{"formula": "AlGaN2(0001)–ZrVSi interface", "xc": "ML-r2SCAN", "energy per unit interface area [J m⁻²]": 0.45}